Estimates, from a fitted model

# ML-estimated high-frequency dielectric constant; ML-estimated volume modulus [GPa]; ML-estimated Debye temperature [K]; ML-estimated band gap [electronvolts]; ML-estimated shear modulus [GPa]
Sn6Dy6SrO22 = 3.91, 190, 493, 4.84, 92
Cr4Cs7Cl19 = 2.91, 12, 157, 2.68, 7.2
Ge2Y2Te4S = 14.5, 41, 213, 0.69, 21.6
Ta5TlO8 = 8.6, 190, 353, 0.61, 88
Ge2Sb1.8Bi0.2Te4Se = 34.4, 40, 185, 0.56, 19.5
Ba0.59La0.41FeSe3 = 10.0, 46, 214, 0.56, 21.6
I2O7 = 3.90, 28, 275, 3.11, 23.7
NbCsGeO5 = 3.66, 73, 362, 3.78, 42.1